{"compound": "SiB₃O₆", "space_group": "Pa-3", "method": "ML-r²SCAN+rVV10", "predicted band gap Eg [eV]": 5.96}